These notes report only estimates from a machine-learned model of what the named methods would give, not calculations or measurements. Some random noise has been added.

With exchange and correlation described by estimated r2SCAN, the best-site segregation energy for the chromium interstitial sitting between the titanium monosilicide film and the germanium(111) surface (remark: an idealized interface) is about -2.3 eV.
The estimated r2SCAN number for the segregation energy of substitutional zinc at the cadmium/silicon(111) interface (remark: an idealized interface) is about -0.91 eV.
If estimated r2SCAN is used for a single phosphorus atom replacing Ge where calcium monosilicide meets germanium(001) (remark: an idealized interface), the resulting segregation energy per atom (most stable interface position minus a position inside the semiconductor) is -1.64 eV.
Density functional theory with estimated r2SCAN puts the segregation energy (energy change on moving the dopant from inside the semiconductor to its most stable interface site) for the rhodium germanide/SiGe(110) heterointerface hosting an interstitial hafnium atom (remark: an idealized interface) at -3.5 eV.
With exchange and correlation described by estimated r2SCAN, the segregation energy (negative when the best interface site is more stable than a site inside the semiconductor) for an interface between molybdenum and silicon(111) containing nitrogen substituting for Si (remark: an idealized interface) is -1.95 eV.
When the Sc3RuC4/silicon(110) heterointerface hosting an extra tungsten atom between lattice sites (remark: an idealized interface) is treated with estimated r2SCAN, the segregation energy per dopant atom is -1.9 eV.
